# Neural-network predictions

orthorhombic zinc magnesium zirconium oxide ZnMgZrO4 (Cmcm), F_i, under the most favorable growth conditions for the defect | ML-r²SCAN with HSE06 band edges (remark: further charges may be stable) | formation energy (EF = Eg/2) 1.38 eV
monoclinic La21TiAl7Cu4Se46 (C2/m), La_i, under the most favorable growth conditions for the defect | ML-r²SCAN with HSE06 band edges (remark: further charges may be stable) | formation energy (EF = Eg/2) 2.60 eV
tetragonal hafnium nickel gallium arsenide Hf2Ni2GaAs (I-42d), O_As, under the most favorable growth conditions for the defect | ML-r²SCAN+rVV10 with HSE06 band edges (remark: further charges may be stable) | formation energy (EF = Eg/2) 5.20 eV
cubic sodium tungsten oxide Na2WO4 (Fd-3m), Br_i | an ML model of the study of a defect (r²SCAN, against HSE06's band edges) (remark: further charges may be stable) | defect formation energy E_f (EF at midgap, most favorable chemical potentials) 4.00 eV
Cu2InAlTe4 (I-42m), interstitial H | an ML model of the study of a defect (r²SCAN, against HSE06's band edges) (remark: further charges may be stable) | defect formation energy E_f (EF at midgap, most favorable chemical potentials) 1.82 eV
Ca3SeS2 (Immm), Se on S's site, in the growth that favours it most | ML-r²SCAN with HSE06 band edges (remark: further charges may be stable) | formation energy (EF = Eg/2) 0.00 eV
tetragonal SiAlSnSe4 (I-4), V_Se, under the most favorable growth conditions for the defect | ML-r²SCAN+rVV10 with HSE06 band edges (remark: further charges may be stable) | formation energy (EF = Eg/2) 1.64 eV
Tl2Sn2S5 (C2/c), S vacancy, in the growth that favours it most | ML-r²SCAN+rVV10 with HSE06 band edges (remark: further charges may be stable) | formation energy (EF = Eg/2) 0.79 eV
rhombohedral HgIn4P4S (R3m), N_S, under the most favorable growth conditions for the defect | ML-r²SCAN+rVV10 with HSE06 band edges (remark: further charges may be stable) | formation energy (EF = Eg/2) 3.24 eV
chalcopyrite BeGeAs2, Be_Ge, under the most favorable growth conditions for the defect | ML-r²SCAN with HSE06 band edges (remark: further charges may be stable) | formation energy (EF = Eg/2) 0.18 eV
rhombohedral ZnAlPSe (R3m), Si_P | an ML model of the study of a defect (r²SCAN, against HSE06's band edges, with one trapped carrier's self-interaction removed) (remark: further charges may be stable) | defect formation energy E_f (EF at midgap, most favorable chemical potentials) 1.04 eV
monoclinic Ca3B2As4 (C2/c), O_As, under the most favorable growth conditions for the defect | ML-r²SCAN with HSE06 band edges (remark: further charges may be stable) | formation energy (EF = Eg/2) 1.84 eV
orthorhombic SrErO(BO3) (Ccc2), Y_Sr, under the most favorable growth conditions for the defect | ML-r²SCAN with HSE06 band edges (remark: further charges may be stable) | formation energy (EF = Eg/2) -0.72 eV
orthorhombic iron selenide FeSe2 (Pnnm), Bi_Se, under the most favorable growth conditions for the defect | ML-r²SCAN with HSE06 band edges (remark: further charges may be stable) | formation energy (EF = Eg/2) 2.50 eV
MgS (F-43m), Cu on Mg's site, in the growth that favours it most | ML-r²SCAN with HSE06 band edges (remark: further charges may be stable) | formation energy (EF = Eg/2) 0.64 eV
triclinic Ge4Se3S (P-1), F_S, under the most favorable growth conditions for the defect | ML-r²SCAN+rVV10 with HSE06 band edges (remark: further charges may be stable) | formation energy (EF = Eg/2) 1.35 eV